ML-HSE06 predicts that rhombohedral SmHO2 (R-3m) has a formation energy per atom of -2.57 eV atom⁻¹.

ML-r2SCAN predicts that tetragonal MnNaS2 (I-42d) has a formation energy per atom of -1.01 eV atom⁻¹.

ML-r²SCAN+U gives orthorhombic Mn2HgCuO6 (C222) a formation energy per atom of -1.30 eV atom⁻¹.

ML-r2SCAN gives YPd7Te2 (I4/mmm) a formation energy per atom of -0.53 eV atom⁻¹.

ML-r2SCAN predicts that monoclinic Al5Pd2Sc4 (P2/m) has a formation energy per atom of -0.59 eV atom⁻¹.

ML-r2SCAN gives rhombohedral RuCoIn4Ti4La2 (R32) a formation energy per atom of -0.35 eV atom⁻¹.

ML-r2SCAN gives monoclinic GdCu11BO16P3 (Cm) a formation energy per atom of -1.48 eV atom⁻¹.

ML-r2SCAN gives cubic NiTh (Fm-3m) a formation energy per atom of -0.30 eV atom⁻¹.

ML-r²SCAN+rVV10 gives tetragonal Ni2Co2C (P4/mmm) a formation energy per atom of 0.17 eV atom⁻¹.

ML-r²SCAN+rVV10 gives monoclinic Ta4La5NaO18 (Cm) a formation energy per atom of -3.51 eV atom⁻¹.

ML-r2SCAN gives orthorhombic Zn2CoY (Cmcm) a formation energy per atom of -0.23 eV atom⁻¹.

ML-HSE06 gives trigonal Y14Ti6As9Ru4Se7 (P-3m1) a formation energy per atom of -1.49 eV atom⁻¹.

ML-r2SCAN gives Y16Al32In7Pd24Au (P-4m2) a formation energy per atom of -0.85 eV atom⁻¹.

ML-PBEsol predicts that MnSn3 (P1) has a formation energy per atom of 0.10 eV atom⁻¹.

ML-HSE06 gives monoclinic WIn2O5 (C2/c) a formation energy per atom of -1.69 eV atom⁻¹.

ML-r²SCAN+rVV10 predicts that Pt4Cd3Sn (I4/mmm) has a formation energy per atom of -0.40 eV atom⁻¹.